{"compound": "magnesium mercury selenide (MgHg2Se3)", "space_group": "Imm2", "system": "Se-site Bi (BiSe)", "method": "ML-HSE06", "remark": "further charges may be stable", "trap level Et − Ev (+1/0) [eV]": 0.67}
{"compound": "intermetallic Y3Co2In3", "space_group": "Cmcm", "method": "ML-r2SCAN", "remark": "without LO-TO splitting", "top zone-centre optical mode [cm⁻¹]": 213}
{"compound": "LaMg4Zr5N9", "space_group": "P-1", "method": "ML-r2SCAN", "compression modulus [GPa]": 184}
{"compound": "copper iron selenide (CuFeSe4)", "space_group": "P2/m", "method": "ML-r2SCAN", "plasma frequency [eV]": 2.89}
{"compound": "Pm-3m KMgF3(100) on R-3m Ca2PI(10-14), fit 2", "method": "ML-r²SCAN+rVV10 with HSE06 band edges", "valence-band offset (KMgF3 minus Ca2PI) [eV]": -5.89}
{"compound": "amorphous Se0.64Ga0.28In0.08", "method": "ML-r²SCAN+rVV10", "remark": "a learned potential made the glass", "elastic modulus [GPa]": 31.4}
{"compound": "Al0.375Ga0.625As/GaAs0.625P0.375 on Al0.4375Ga0.5625As(001)", "method": "ML-HSE06+SOC", "remark": "this method failed a lab check", "conduction-band offset (GaAs0.625P0.375 minus Al0.375Ga0.625As) [eV]": -0.10}
{"compound": "barium cobalt osmium oxide (Ba4CoOs2O12)", "space_group": "R-3m", "method": "ML-HSE06", "predicted bandgap energy [eV]": 0.56}
{"compound": "Ge(111)/Al2Ge2O7(100) interface", "method": "ML-r²SCAN+rVV10", "remark": "this method failed a lab check", "ideal work of separation (W_sep) [J m-2]": 1.22}
{"compound": "amorphous Ge28Te47Se25", "method": "ML-r²SCAN+rVV10", "remark": "a learned potential made the glass", "density (d) [g cm⁻³]": 4.99}
{"compound": "fcc aluminium", "system": "isolated Ru solute atom", "method": "ML-r2SCAN", "enthalpy of solution from the pure element [eV]": -1.84}
{"compound": "silver terbium telluride (Ag3TbTe3)", "space_group": "R-3", "method": "ML-r2SCAN", "G [GPa]": 16.5}
{"compound": "strontium terbium vanadium selenide (SrTb2V2Se6)", "space_group": "Pna2_1", "method": "ML-r²SCAN+rVV10", "G [GPa]": 35.4}
{"compound": "Fe(110) coating on SnO2-terminated BaSnO3(001) (cubic perovskite structure)", "method": "ML-r²SCAN+rVV10 with HSE06 band edges", "ΦBn [eV]": -0.39}
{"compound": "Lu3Sn/a-HfO2 gate stack", "method": "ML-r2SCAN", "remark": "a learned potential made the glass", "unrelaxed Wad [J m-2]": 3.52}
{"compound": "Zn3Be/a-Al2O3 gate stack", "method": "ML-r2SCAN", "remark": "a learned potential made the glass", "unrelaxed Wad [J m-2]": 1.23}
{"compound": "intermetallic Ca2Ga3Pd4Au11", "space_group": "C2/m", "method": "ML-r2SCAN", "compression modulus [GPa]": 117}
{"compound": "MgB2C2", "space_group": "Pnma", "method": "ML-r2SCAN", "E_f [eV atom⁻¹]": -0.13}
{"compound": "film of SrSe(100) on InP(100)", "method": "ML-r²SCAN+rVV10 with HSE06 band edges", "valence-band offset (SrSe minus InP) [eV]": -0.88}
{"compound": "iron vanadium oxide (FeV2O6)", "space_group": "C2/m", "method": "ML-r²SCAN+U", "remark": "without LO-TO splitting", "top zone-centre optical mode [cm⁻¹]": 915}
{"compound": "MoP2(021)/hexagonal BN(0001) interface", "method": "ML-r²SCAN+rVV10 with HSE06 band edges", "remark": "this method failed a lab check", "ΦBn [eV]": 3.59}
{"compound": "amorphous Te0.56Sb0.23Ge0.15Al0.06", "method": "an ML model of a learned potential", "mass per unit volume [g cm⁻³]": 5.63}
{"compound": "cobalt gallium sulfide (CoGaS3)", "space_group": "P-3m1", "system": "(10-12) facet", "method": "ML-r²SCAN+rVV10", "surface formation energy [J m-2]": 0.73}
{"compound": "potassium lanthanum rhodium hydride (KLaRhH6)", "space_group": "F-43m", "method": "ML-HSE06", "predicted bandgap energy [eV]": 0.00}
{"compound": "AlAs0.125Sb0.875/In0.875Ga0.125As on InAs0.75Sb0.25(001)", "method": "ML-HSE06+SOC", "remark": "this method failed a lab check", "conduction-band offset (In0.875Ga0.125As minus AlAs0.125Sb0.875) [eV]": -1.37}
{"compound": "Al2ZnMg6Tl3Te12", "space_group": "I-42m", "system": "neutral Mg vacancy defect (VMg), μ_Mg at the Mg-rich limit", "method": "ML-r2SCAN", "E_form [eV]": 2.54}
{"compound": "cobalt tin germanide (Co3SnGe2)", "space_group": "P6/mmm", "system": "(10-10) facet", "method": "ML-r2SCAN", "surface formation energy [J m-2]": 1.54}
{"compound": "AcGeBi4Ir2O15(110) surface", "space_group": "P1", "system": "from the bulk band edges", "method": "ML-HSE06", "valence band maximum below the vacuum level [eV]": 5.61}
{"compound": "tetragonal hafnium dioxide", "system": "Hf self-interstitial (Hf_i), in the growth regime where the defect forms most readily", "method": "ML-r²SCAN with HSE06 band edges", "remark": "further charges may be stable", "formation energy ΔEf with the Fermi level at the center of the bandgap [eV]": 0.07}
{"compound": "intermetallic AlZn2Ni3Rh3", "space_group": "P-6m2", "method": "ML-r2SCAN", "E_f [eV atom⁻¹]": -0.29}
{"compound": "intermetallic La3Nb39Zn9Pd11(110) surface", "space_group": "I-4m2", "method": "ML-r2SCAN", "surface formation energy [J m-2]": 2.01}
{"compound": "Re3CoFe", "space_group": "Amm2", "method": "ML-r2SCAN", "predicted bandgap energy [eV]": 0.00}